Estimates, from a fitted model

compound | ML-estimated elastic stiffness constant C11 [GPa]
Al0.8Y0.2N: 292
SrClBr: 62
Sn2GeMo5: 343
P6/mmm Au0.8Mn0.2Ge1.97: 133
CrAsO4: 258
TaVMo: 340
Sr0.96Ca0.04O: 174
Cl0.92Br0.08Si0.91: 27.2
Co0.7Mn0.3: 199
Sn3MgNb2O9: 126
TiW2O8: 151
Ba3BeTa2O9: 239
CsNaEuBr4: 31.8
MnSn2F8: 70
ZrCuTe: 150
Zr3SiGe3O14: 403
Rh0.9977Pd0.0023: 415
Ga6W2Cu3O18: 207
BaSm2: 32.5
RbTaCl6: 17.4